InGaP2 (001) [P-4m2] [zincblende (100)] on top of InSiTe3 (0001) [P-31m] by ML-r2SCAN+rVV10 (remark: this method failed a lab check) -> work of separation 0.38 J m⁻²
P4/mmm CoPt(101) on I4/mmm HfH2(101) by ML-r2SCAN+rVV10 (remark: this method failed a lab check) -> work of separation 3.46 J m⁻²
Ba4Sb2O (001) [I4/mmm] on top of NbGa3 (001) [I4/mmm] by ML-r2SCAN+rVV10 (remark: this method failed a lab check) -> work of separation 1.15 J m⁻²
Ti3Ge (110) [I-4] on top of SrBi2Ta2O9 (100) [Cmc21] by ML-r2SCAN+rVV10 (remark: this method failed a lab check) -> work of separation 3.93 J m⁻²
BiTi8O7 (010) [Cmmm] on top of NaErS2 (10-14) [R-3m], lattice match 2 by ML-r2SCAN+rVV10 (remark: this method failed a lab check) -> work of separation 0.81 J m⁻²
P6/mmm BaAg5(0001) on Fm-3m TiN(100), fit 2 by ML-r2SCAN+rVV10 (remark: this method failed a lab check) -> work of separation 1.16 J m⁻²
Pmmn Cu3Sn(100) on Cmcm KI(010) by ML-r2SCAN+rVV10 (remark: this method failed a lab check) -> work of separation 0.33 J m⁻²
MoS2 (0001) [R3m] on top of Ba2HfS4 (001) [I4/mmm] by ML-r2SCAN+rVV10 (remark: this method failed a lab check) -> work of separation 0.36 J m⁻²